1. BaAu2GeSe4 (Pna21): ML-DD-r2SCANH with spin-orbit coupling predicted band gap 2.02 eV